# A fitted model's guesses for real and hypothetical materials

(100)-oriented Ga₂SiS₅ surface [Cmc2₁, no. 36] by ML-r2SCAN+rVV10 → ionization potential 6.50 eV
(12-32)-oriented MoSr₂C₂O₉ surface [R3m, no. 160] by ML-DFT (r2SCAN) → ionization potential 6.73 eV
(10-2)-oriented SnCs₂S₁₄ surface [P2₁/c, no. 14] by ML-DFT (r2SCAN) → ionization potential 5.04 eV
(111)-oriented In₃LuO₆ surface [Ia-3, no. 206] by ML-DFT (r2SCAN) → ionization potential 6.19 eV